These calculated values have been blurred a little, so none is exact.

With the approximate r2SCAN (VASP, unrelaxed) functional, the shift in the Schottky barrier for electrons for P substituting for Si in atomic layer 1 of the interface between amorphous Pt$_{0.50}$Si$_{0.50}$ and Si (site 1, coordinated by 2 Pt and 2 Si, sample 3) works out to about -0.2 eV.
For the W$_{ad}$ (unrelaxed) of TiN (100)/monolayer TiS$_{3}$, approximate r2SCAN+rVV10 yields 1.15 J m-2.
Based on approximate r2SCAN meta-GGA, the W$_{sep}$ (unrelaxed) for the AlTl/a-SiO$_{2}$ interface (remark: a learned potential made the glass) is estimated at 0.08 J m-2.
We report the approximate r2SCAN+rVV10 with HSE06 band edges valence band step from the substrate to the film for a film of orthorhombic CaSc$_{2}$O$_{4}$ (100) on hexagonal MoTe$_{2}$ (0001) as -0.61 eV.
Evaluating the W$_{sep}$ (unrelaxed) for the Ba$_{3}$Lu/a-Al$_{2}$O$_{3}$ interface (remark: a learned potential made the glass) with approximate r2SCAN meta-GGA gives 2.8 J m-2.
The solute-vacancy binding energy (positive = attractive) that approximate r2SCAN meta-GGA assigns to vacancy-mediated vanadium diffusion on the Ni sublattice in nickel (Ni) is about 0.0 eV.
Property: E(solute at interface) − E(solute in bulk GaAs); system: Fe replacing Al or Ga at the interface of AlAs grown on GaAs(001) (impurity sheet density 1.56×10¹⁴ cm⁻²); approximate HSE06 hybrid DFT value: -0.03 eV.
Based on approximate r2SCAN meta-GGA, the solute segregation energy ΔE$_{seg}$ referenced to a bulk-like site in Si for the Si-on-Si$_{0.75}$Ge$_{0.25}$(001) heterojunction with Mg incorporated on an interfacial Ge or Si lattice site (impurity sheet density 1.66×10¹⁴ cm⁻²) (remark: the alloy is an ordered stand-in) is estimated at about -0.26 eV.
The short answer is that the approximate PBE0 E$_{bind}$ for Ge$_{La}^{-}$ + Zr$_{La}^{+}$ → (Ge$_{La}$-Zr$_{La}$)$^{0}$ (positive if bound) for Ge substituting for La paired with Zr substituting for La in hexagonal lanthanum(III) oxide (remark: Ge_La–Zr_La(0) has rearranged away from the named sites; the host may rearrange around Ge_La–Zr_La(0)) is 0.5 eV.
The table lists the approximate HSE06 hybrid DFT E$_{bind}$ for neutral pair from neutral constituents (positive if bound) for Zr substituting for Sc paired with a vacant Sc site in cubic scandium(III) oxide as about 3.4 eV.
The entry for Hf hopping between interstitial positions in monoclinic zirconium oxide (P2$_{1}$/c, +2 charge state) records the approximate r2SCAN meta-GGA 3D migration energy E$_{m}$ (upper bound) as 2.88 eV.
Based on approximate HSE06 hybrid DFT, the E$_{bind}$ for B$_{Mg}^{0}$ + F$_{O}^{+}$ → (B$_{Mg}$-F$_{O}$)$^{+}$ (positive if bound) for B on Mg's site next to F on O's site in MgO (Fm-3m) (remark: B_Mg–F_O can rearrange into a lower defect) is estimated at about 0.8 eV.
With exchange and correlation described by approximate r2SCAN meta-GGA, the migration barrier for 3D diffusion for vacancy-mediated Cl diffusion on the O sublattice in bixbyite scandium(III) oxide (Ia-3, +1 charge state) (remark: At the lowest form or the saddle a carrier is only weakly bound, and spreads over much of the supercell) is about 2.35 eV.
